Throughout this document, values are a machine-learned model's estimates of what the named functional would produce, not calculations or measurements. Some random noise has been added.

Note that the surrogate r²SCAN+rVV10 relaxed work of separation for Cr(110) on HfO2(-111) (baddeleyite structure) with Ti at 11.5 atoms per nm² where the two meet (remark: this method failed a lab check: a work of adhesion's change between two substrates) is 2.3 J m⁻².
Going by surrogate r2SCAN, the work of separation for Ni(001) in contact with SrO(001) (rock salt type) across an interface containing a sheet density of 9.5e14 Mn atoms per cm² (remark: not checked against measurements) should be 1.8 J m⁻².
For the relaxed separation work for a layer of Nb(110) on a substrate of Zr-terminated CaZrO3(010) (orthorhombic perovskite type) with F at an areal density of 10.1 nm^-2 sandwiched between them (remark: not checked against measurements), the surrogate r2SCAN value is about 0.7 J m⁻².
The relaxed separation work (lower of the values for leaving the impurity on the film or on the substrate) that surrogate r²SCAN+rVV10 assigns to Pt(111) on YF3(010) (β-YF3 type) with 1.1e15 B atoms per square centimetre trapped beneath the film (remark: this method failed a lab check: a work of adhesion's change between two substrates) is 0.5 J m⁻².
For Au(111) bonded to NiSi2(110) (fluorite type) with 6.1 B atoms per square nanometre in between (remark: not checked against measurements), the impurity-modified work of separation expected from surrogate r2SCAN is 1.5 J m⁻².
The relaxed film-substrate work of separation obtained with surrogate r2SCAN for Zn(0001) bonded to Ti-terminated Ti2AlC(0001) (211 MAX type) with a sheet density of 1.2e15 Cl atoms per cm² in between (remark: not checked against measurements) is 0.11 J m⁻².
In surrogate r²SCAN+rVV10, the relaxed interfacial work of separation associated with Rh(111) on Sr-terminated SrHfO3(101) (orthorhombic perovskite type) with H at 7.5 atoms per nm² where the two meet (remark: this method failed a lab check: a work of adhesion's change between two substrates) is 0.9 J m⁻².
Note on NiAl(110) on MoSi2(001) (molybdenum disilicide type) with Si at a coverage of 0.90 ML between them (remark: this method has passed no lab check, and failed one on pairs that react): relaxed work of separation with surrogate r²SCAN+rVV10 is 2.5 J m⁻².
For reference, the surrogate r2SCAN relaxed adhesion energy (work per area to split the interface, minimized over which surface keeps the impurity) for Sn(100) on LiNbO3(11-20) (lithium niobate type) with a sheet density of 7.3e14 F atoms per cm² where the two meet (remark: not checked against measurements) is 0.9 J m⁻².
The relaxed adhesion energy (work per area to split the interface, minimized over which surface keeps the impurity) that surrogate r²SCAN+rVV10 assigns to the Bi(0001)/WO3(-101) (monoclinic tungsten trioxide type) junction incorporating C at a dose of 5.3e14 cm^-2 (remark: this method failed a lab check: a work of adhesion's change between two substrates) is 0.5 J m⁻².
The film-substrate work of separation (including relaxation, with the impurity remaining on the surface where it is more stable) for the Li(110)/B-terminated TiB2(0001) (aluminium diboride type) boundary decorated with B at a dose of 1.3e15 cm^-2 (remark: not checked against measurements), according to surrogate r2SCAN, is about 2.4 J m⁻².
